Q: What does ML-r2SCAN shifted to the HSE06 gap + SOC give for triclinic CaLa$_{7}$Bi$_{7}$TeO$_{32}$ [P1, no. 1]?
A: The photovoltaic efficiency limit of a 0.5 μm film from direct optical transitions is 10.4 %.

Q: What does ML-r2SCAN shifted to the HSE06 gap give for triclinic Ga$_{6}$ZnO$_{4}$(AsO$_{4}$)$_{4}$ [P1, no. 1]?
A: The photovoltaic efficiency limit of a 0.5 μm film from direct optical transitions is 0.0 %.

Task: estimate the ML-r2SCAN+rVV10 shifted to the HSE06 gap result for K2NaSbF6 [Pnnm].
Answer: photovoltaic efficiency limit of a 0.5 μm film from direct optical transitions 0.1 %

Task: estimate the ML-r2SCAN+rVV10 shifted to the HSE06 gap result for Te(I2H5)2(SO4)2 [P-1].
Answer: photovoltaic efficiency limit of a 0.5 μm film from direct optical transitions 7.1 %

Q: What does ML-r2SCAN+U shifted to the HSE06 gap give for monoclinic Mg$_{3}$CoAl$_{2}$O$_{8}$ [C2/m, no. 12]?
A: The photovoltaic efficiency limit of a 0.5 μm film from direct optical transitions is 4.6 %.

Task: estimate the ML-r2SCAN+rVV10 shifted to the HSE06 gap result for triclinic Pb$_{3}$LaMo$_{4}$O$_{15}$N [P1, no. 1].
Answer: photovoltaic efficiency limit of a 0.5 μm film from direct optical transitions 0.3 %

Q: What does ML-r2SCAN+rVV10 shifted to the HSE06 gap give for triclinic C$_{16}$H$_{24}$P$_{2}$MnO$_{14}$Se$_{2}$ [P$\bar{1}$, no. 2]?
A: The photovoltaic efficiency limit of a 0.5 μm film from direct optical transitions is 0.6 %.

Q: What does ML-r2SCAN shifted to the HSE06 gap give for monoclinic Na$_{2}$ZnAsH [P2$_{1}$/m, no. 11]?
A: The photovoltaic efficiency limit of a 0.5 μm film from direct optical transitions is 14.0 %.

Task: estimate the ML-r2SCAN shifted to the HSE06 gap result for SrAl2Si2O8 [P4mm].
Answer: photovoltaic efficiency limit of a 0.5 μm film from direct optical transitions 0.0 %

Task: estimate the ML-r2SCAN+U shifted to the HSE06 gap result for monoclinic K$_{6}$B$_{2}$O$_{7}$ [P2, no. 3].
Answer: photovoltaic efficiency limit of a 0.5 μm film from direct optical transitions 0.1 %

Task: estimate the ML-r2SCAN shifted to the HSE06 gap result for orthorhombic CaMgHfO$_{4}$ [Imma, no. 74].
Answer: photovoltaic efficiency limit of a 0.5 μm film from direct optical transitions 0.0 %

Q: What does ML-r2SCAN+rVV10 shifted to the HSE06 gap give for cubic Be$_{3}$Zn$_{2}$S$_{5}$ [Pm$\bar{3}$n, no. 223]?
A: The photovoltaic efficiency limit of a 0.5 μm film from direct optical transitions is 0.0 %.